Estimates, from a fitted model

# ML-estimated phonon thermal conductivity [W/(m K)]; ML-estimated formation enthalpy [eV/atom]; ML-estimated shear modulus [GPa]
TaCoAg = 8.4, 0.02, 70
Yb0.94Rh4Si1.207Sb10.863 = 1.69, -0.45, 47.6
Mn<sub>0.08</sub>Ni<sub>0.92</sub>RhSb (F-43m) = 3.10, -0.38, 55
Li<sub>5</sub>GaSn<sub>2</sub> = 1.60, -0.37, 25.1
Ca3Eu3Cd6GaSb9 = 0.74, -0.70, 21.7
NdZrIn<sub>3</sub> = 3.08, -0.56, 37.4
CaZn<sub>2</sub>P<sub>1.95</sub>As<sub>0.05</sub> = 4.49, -0.8, 48.4
InTe<sub>3</sub>As = 0.464, -0.21, 15.7
CaNiSi = 5.2, -0.56, 36.8
Pt<sub>0.99</sub>Rh<sub>0.01</sub>As<sub>2</sub> = 19.0, -0.61, 96
EuBe<sub>2</sub>P<sub>2</sub> = 10.9, -0.9, 58
Rb₂PrCu₅Sb₆ = 1.12, -0.39, 21.6
EuCoNiSn<sub>2</sub> = 3.14, -0.45, 34.4
Au<sub>0.0015</sub>Cu<sub>0.0085</sub>Bi<sub>2</sub>TeSe<sub>2</sub> = 0.79, -0.26, 19.9
B3Os (P42/mnm) = 40.9, -0.26, 218
PtPdSb<sub>6</sub> = 1.89, -0.35, 33.4